Estimates for ideal, clean interfaces

Al(001)–BaF2(111) (fluorite structure) interface
functional: ML-estimated r²SCAN+rVV10
remark: this method failed a lab check: a work of adhesion's change between two substrates
reversible work per unit area to separate the interface into two free surfaces: 0.49 J/m²

orthorhombic Rb2Se3(010)/cubic CsPbCl3(100) interface
functional: ML-estimated r²SCAN+rVV10
work per unit area to separate the interface into two free surfaces: 0.54 J/m²

cubic RuAl(100)/TaN(11-20) (P-62m) interface
functional: ML-estimated r²SCAN+rVV10
work per unit area to separate the interface into two free surfaces: 4.86 J/m²

cubic SrPd2(111)/hexagonal K3P(10-10) interface
functional: ML-estimated r²SCAN+rVV10
remark: this method failed a lab check: work of separation
work per unit area to separate the interface into two free surfaces: 1.08 J/m²

P63mc ZnS(0001)A on P-3m1 Nd2O3(0001)
functional: ML-estimated r²SCAN+rVV10
work per unit area to separate the interface into two free surfaces: 0.96 J/m²

Imm2 Cu2SnTe3(101) on P63/mmc AlTi4N3(0001)
functional: ML-estimated r²SCAN+rVV10
work per unit area to separate the interface into two free surfaces: 2.97 J/m²

bcc Cs(100)/trigonal IrGe4(10-11) interface
functional: ML-estimated r²SCAN+rVV10
work per unit area to separate the interface into two free surfaces: 1.25 J/m²

orthorhombic SrRuO3(010)/CsCl-type TlCl(110) interface
functional: ML-estimated r²SCAN+rVV10
remark: this method failed a lab check: work of separation
work per unit area to separate the interface into two free surfaces: 0.72 J/m²

rutile RuO2(100)/orthorhombic Nb3B4(001) interface
functional: ML-estimated r²SCAN+rVV10
work per unit area to separate the interface into two free surfaces: 4.81 J/m²

B27-TiB(210)/tetragonal Rb2CaH4(001) interface
functional: ML-estimated r²SCAN+rVV10
remark: this method failed a lab check: work of separation
work per unit area to separate the interface into two free surfaces: 0.9 J/m²

orthorhombic Y4C5(010)/cubic RhSi(111) interface
functional: ML-estimated r²SCAN+rVV10
work per unit area to separate the interface into two free surfaces: 3.35 J/m²

P6/mmm YCu5(11-21) on P63mc CdSe(10-10)
functional: ML-estimated r²SCAN+rVV10
remark: this method failed a lab check: work of separation
work per unit area to separate the interface into two free surfaces: 1.43 J/m²

cubic V3Sb(111)/α-Pt2Si(101) interface
functional: ML-estimated r²SCAN+rVV10
work per unit area to separate the interface into two free surfaces: 4.1 J/m²

orthorhombic PdGe(101)/cubic LaNi2(111) interface
functional: ML-estimated r²SCAN+rVV10
work per unit area to separate the interface into two free surfaces: 2.49 J/m²

Pm-3m LuMg(100) on R-3m CuAlO2(01-12)
functional: ML-estimated r²SCAN+rVV10
remark: this method failed a lab check: work of separation
work per unit area to separate the interface into two free surfaces: 2.16 J/m²

cubic ScAl3(110)/cubic CdTe(110) interface
functional: ML-estimated r²SCAN+rVV10
remark: this method failed a lab check: work of separation
work per unit area to separate the interface into two free surfaces: 1.11 J/m²

CrB-type TaB(010)/trigonal PtS2(0001) interface
functional: ML-estimated r²SCAN+rVV10
remark: this method failed a lab check: work of separation
work per unit area to separate the interface into two free surfaces: 2.96 J/m²

Ca(111)–B-ended ZrB2(0001) (aluminium diboride structure) interface
functional: ML-estimated r²SCAN+rVV10
remark: this method has passed no lab check, and failed one on pairs that react
reversible work per unit area to separate the interface into two free surfaces: 3.89 J/m²

Fd-3m C(100) on I-42d AgGaSe2(101)
functional: ML-estimated r²SCAN+rVV10
work per unit area to separate the interface into two free surfaces: 1.71 J/m²

α-Mg3Sb2(10-11)/cubic KCl(100) interface
functional: ML-estimated r²SCAN+rVV10
work per unit area to separate the interface into two free surfaces: 0.4 J/m²

C15 NdMg2(111)/antiperovskite Ti3InN(110) interface
functional: ML-estimated r²SCAN+rVV10
work per unit area to separate the interface into two free surfaces: 2.75 J/m²

fcc Ag(111)/orthorhombic BaCO3(100) interface
functional: ML-estimated r²SCAN+rVV10
remark: this method failed a lab check: work of separation
work per unit area to separate the interface into two free surfaces: 0.54 J/m²

cubic TiN(100)/cubic LiBr(100) interface
functional: ML-estimated r²SCAN+rVV10
remark: this method failed a lab check: work of separation
work per unit area to separate the interface into two free surfaces: 0.39 J/m²

orthorhombic BaI2(100)/orthorhombic Ta3I7(001) interface
functional: ML-estimated r²SCAN+rVV10
work per unit area to separate the interface into two free surfaces: 0.27 J/m²

orthorhombic BaTiO3(010)/tetragonal ThOS(001) interface
functional: ML-estimated r²SCAN+rVV10
work per unit area to separate the interface into two free surfaces: 1.11 J/m²

cubic SrTl(111)/monoclinic Pt3Si(11-1) interface
functional: ML-estimated r²SCAN+rVV10
work per unit area to separate the interface into two free surfaces: 2.56 J/m²

orthorhombic BaPdS2(010)/hexagonal InGaO3(0001) interface
functional: ML-estimated r²SCAN+rVV10
work per unit area to separate the interface into two free surfaces: 0.79 J/m²

rock-salt HoS(100)/β′-NbRu(110) interface
functional: ML-estimated r²SCAN+rVV10
work per unit area to separate the interface into two free surfaces: 2.39 J/m²

cubic Co2MnSi(111)/tetragonal MgSiAs2(110) interface
functional: ML-estimated r²SCAN+rVV10
remark: this method failed a lab check: work of separation
work per unit area to separate the interface into two free surfaces: 2.79 J/m²

cubic Cu3Au(111)/bcc Mo(110) interface
functional: ML-estimated r²SCAN+rVV10
work per unit area to separate the interface into two free surfaces: 3.82 J/m²

Pnma Ni2Si(001) on Cmc21 Ge2ON2(100)
functional: ML-estimated r²SCAN+rVV10
remark: this method failed a lab check: work of separation
work per unit area to separate the interface into two free surfaces: 2.87 J/m²

Ibam SiSe2(010) on Cmcm Sr3Sn2O7(100)
functional: ML-estimated r²SCAN+rVV10
work per unit area to separate the interface into two free surfaces: 0.32 J/m²